Surrogate-model predictions

According to ML-HSE06, a nearest-neighbor pair of a nitrogen atom occupying an oxygen site and gallium replacing a silicon atom in zircon, ZrSiO4 (remark: shallow levels aren't counted) has a position of the +4/+3 level above the VBM of 1.27 eV.
According to ML-estimated HSE06, the first-neighbour pair formed by the Cd monovacancy and Sb at a site normally held by Cd in zinc-blende CdTe (remark: shallow levels aren't counted) has an energy of the +1/-1 transition above the valence band top of 0.35 eV.
According to ML-predicted HSE06, Hf on Ga's site next to Hf on Ga's site in wurtzite GaN (space group P63mc) (remark: shallow levels aren't counted) has a transition level for +2/+1 relative to the VBM of 2.99 eV.
According to ML-estimated HSE06, a complex of nitrogen in place of one oxygen atom and silicon at a zirconium site in HfZrO4 (space group Pc) (an ordered alloy) (remark: shallow levels aren't counted) has a position of the +3/+2 level above the VBM of 2.14 eV.